Surrogate-model predictions for real and hypothetical materials (not calculations)

SrPtCd4 (space group P-6m2)
functional: ML-DFT-r2SCAN
heat of formation: -0.4 eV/atom

FeSeF2 (space group Immm, No. 71)
functional: ML-r2SCAN+U+rVV10
heat of formation: -1.6 eV/atom